Estimated by a model fitted to DFT

cubic RhSi (111) on top of trigonal Co2AlSi2 (0001)
functional: estimated r2SCAN+rVV10
work of separation: 4.15 J/m²